ML-HSEsol gives Al2 N4 Ta1 V1 (space group Pmmn) a static dielectric constant of 21.3.
ML-DFT (r2SCAN) gives B2 K1 O6 Ta1 (space group Pna21) a static dielectric constant of 11.6.
ML-DFT (r2SCAN) gives Al1 O3 Rh1 (space group Pnma) a static dielectric constant of 13.2.
ML-r2SCAN+U, with HSE06's ε∞ predicts that Fe3Al2C3O12 (space group P21) has a static dielectric constant of 8.7.
ML-DFT (r2SCAN) gives InSnTaO6 (space group P312) a static dielectric constant of 19.0.
ML-r2SCAN and r2SCAN+rVV10 gives C13H10N4O4 (space group R-3) a static dielectric constant of 4.27.
ML-DFT (r2SCAN) predicts that Ba1 Ca1 Mn1 S3 (space group Pnma) has a static dielectric constant of 11.9.
ML-DFT (r2SCAN) predicts that Ga2 Mg1 N4 Sn1 (space group P21) has a static dielectric constant of 10.0.